{"compound": "Rb2MnCr3PbO14", "space_group": "Pmc21, No. 26", "method": "ML-r2SCAN", "estimated band gap [eV]": 1.85}
{"compound": "HfCoP", "space_group": "P-62m", "system": "(11-20) surface", "method": "ML-r2SCAN", "surface energy [J/m2]": 2.27}
{"compound": "largely disordered NiHf on amorphous Al2O3", "method": "ML-r2SCAN", "remark": "a learned potential made the glass; this method failed a lab check", "effective work function [eV]": 3.64}
{"compound": "Sr3WO6", "space_group": "R-3, No. 148", "system": "temperature: 300", "method": "ML-r2SCAN", "mean lattice thermal conductivity with one isotope of each element at 300 K by the Boltzmann equation in r2SCAN [W/(m K)]": 5.6}
{"compound": "Ti2Ga3/AlGaSb2(001)", "method": "ML-r2SCAN", "interface energy [J/m²]": 0.99}
{"compound": "amorphous Cr77Sr11Bi12 oxide", "method": "ML-r2SCAN+rVV10", "remark": "a learned potential made the glass", "Young's modulus [GPa]": 42.3}
{"compound": "Rb2GaPuBr6", "space_group": "Pnma, No. 62", "method": "ML-r2SCAN+U+rVV10", "mean electron effective mass [m_e]": 29}
{"compound": "In3Te2S2", "space_group": "R-3m, No. 166", "system": "(01-12) facet", "method": "ML-r2SCAN+rVV10", "work function [eV]": 4.75}